# Values estimated by a neural network for known or invented materials (not simulated directly)

## R-3c CaCO3(21-34) on Fm-3m Rh2P(110)
ML-r2SCAN+rVV10 results
remark: this method failed a lab check
work of separation: 0.81 J/m²

## orthorhombic CaTiO3(100)/cubic InP(110) interface
ML-r2SCAN+rVV10 results
remark: this method failed a lab check
work of separation: 0.88 J/m²

## CsCl-type NdCd(100)/cubic Y2O3(110) interface
ML-r2SCAN+rVV10 results
remark: this method failed a lab check
work of separation: 1.54 J/m²

## tetragonal SrCu2O2(100)/orthorhombic BiVO4(010) interface
ML-r2SCAN+rVV10 results
remark: this method failed a lab check
work of separation: 0.92 J/m²

## P63/mmc Co(10-10) on R-3c NdAlO3(01-12)
ML-r2SCAN+rVV10 results
remark: this method failed a lab check
work of separation: 1.75 J/m²

## L12 HfIr3(100)/cubic ScAl3(100) interface, fit 2
ML-r2SCAN+rVV10 results
remark: this method failed a lab check
work of separation: 6.00 J/m²

## orthorhombic Au2O3(010)/orthorhombic ScAlN2(100) [wurtzite (11-20)] interface
ML-r2SCAN+rVV10 results
remark: this method failed a lab check
work of separation: 3.38 J/m²

## tetragonal TiAl3(112)/tetragonal GeO2(100) interface, fit 2
ML-r2SCAN+rVV10 results
remark: this method failed a lab check
work of separation: 2.55 J/m²